Approximate values: calculated results with some random noise added.

The approximate hybrid DFT (HSE06) value of the (1−/2−) defect level below the bottom of the conduction band for an Y–vacancy defect pair (Y<sub>Al</sub>–V<sub>N</sub>) in wurtzite AlN (P6<sub>3</sub>mc, #186) is 0.8 eV.
Here the (0/1−) defect level below the bottom of the conduction band for a Se vacancy (V<sub>Se</sub>) in 2H-WSe<sub>2</sub> (P6<sub>3</sub>/mmc, #194) is given by approximate hybrid DFT (HSE06) as 0.4 eV.
Using approximate hybrid DFT (HSE06), we find that the (1−/3−) defect level below the bottom of the conduction band for a Li–vacancy defect pair (Li<sub>Zn</sub>–V<sub>Ga</sub>) in InGaZnO<sub>4</sub> (P2/m, #10, ordered alloy phase) (remark: the host may rearrange around Li_Zn–v_Ga(-1); Li_Zn–v_Ga(-3) can rearrange into a lower defect; Li_Zn–v_Ga can rearrange into a lower defect) is 0.73 eV.
Density functional theory with approximate hybrid DFT (HSE06) puts the (2+/1+) defect level below the bottom of the conduction band for a Ge–O defect pair (Ge<sub>Si</sub>–O<sub>i</sub>) in 4H-SiC (remark: at or just beyond a band edge in HSE06) at 3.13 eV.
Next is C on O's site next to a vacancy of O in HfZrO4 (Pc, an ordered alloy), where approximate hybrid DFT (HSE06) puts the (0/2−) defect level below the bottom of the conduction band at about 1.03 eV.
We report the approximate hybrid DFT (HSE06) (0/1−) defect level below the bottom of the conduction band for an Al–Ta defect pair (Al<sub>Zr</sub>–Ta<sub>Hf</sub>) in HfZrO<sub>4</sub> (Pc, #7, ordered alloy phase) as about 0.6 eV.
Approximate hybrid DFT (HSE06) predicts the (1+/0) defect level below the bottom of the conduction band for a Sc–Y defect pair (Sc<sub>Hf</sub>–Y<sub>Zr</sub>) in HfZrO<sub>4</sub> (Pc, #7, ordered alloy phase) (remark: the host may rearrange around Sc_Hf–Y_Zr(+1)) to be about 5.11 eV.
At the approximate hybrid DFT (HSE06) level, the (5−/6−) defect level below the bottom of the conduction band for a Sr–Ta defect pair (Sr<sub>Hf</sub>–Ta<sub>Hf</sub>) in HfZrO<sub>4</sub> (Pc, #7, ordered alloy phase) (remark: some electrons of Sr_Hf–Ta_Hf(-5) may be the host's own; Sr_Hf–Ta_Hf(-5) may not be converged; Sr_Hf–Ta_Hf(-6) can rearrange into a lower defect; some electrons of Sr_Hf–Ta_Hf(-6) may be the host's own; Sr_Hf–Ta_Hf(-6) may not be converged) is about -0.11 eV.
Going by approximate hybrid DFT (HSE06), the (1+/0) defect level below the bottom of the conduction band for a La–W defect pair (La<sub>Hf</sub>–W<sub>Hf</sub>) in HfZrO<sub>4</sub> (Pc, #7, ordered alloy phase) should be 2.13 eV.
